Surrogate-model predictions

Q: What does surrogate r2SCAN+rVV10 give for R-3m PdCoO2(0001) on P-3m1 Co2AlSi2(0001)?
A: The work per unit area to separate the interface into two free surfaces is 5.05 J/m².

Q: What does surrogate r2SCAN+rVV10 give for the TiSi2(010) [Cmcm]/Na2Te(110) interface (remark: this method failed a lab check: work of separation)?
A: The work per unit area to separate the interface into two free surfaces is 0.94 J/m².

Q: What does surrogate r2SCAN+rVV10 give for the Ir(100)/tetragonal BaTiO3(100) interface (remark: this method failed a lab check: work of separation)?
A: The work per unit area to separate the interface into two free surfaces is 1.8 J/m².

Q: What does surrogate r2SCAN+rVV10 give for Pm-3n Nb3Sn(111) on I4/mmm NbPd3(101)?
A: The work per unit area to separate the interface into two free surfaces is 4.4 J/m².

Q: What does surrogate r2SCAN+rVV10 give for the Rh2P(110)/Cu2ZnSnSe4(100) interface (remark: this method failed a lab check: work of separation)?
A: The work per unit area to separate the interface into two free surfaces is 1.66 J/m².

Task: estimate the surrogate r2SCAN+rVV10 result for the Tl(10-11)/hexagonal CdSe(10-10) interface (remark: this method failed a lab check: work of separation).
Answer: work per unit area to separate the interface into two free surfaces 0.53 J/m²

Q: What does surrogate r2SCAN+rVV10 give for R-3m RbSmS2(10-14) on R-3 MgTiO3(01-12)?
A: The work per unit area to separate the interface into two free surfaces is 0.69 J/m².

Task: estimate the surrogate r2SCAN+rVV10 result for the YZn(100)/PbClF(001) interface (remark: this method failed a lab check: work of separation).
Answer: work per unit area to separate the interface into two free surfaces 1.5 J/m²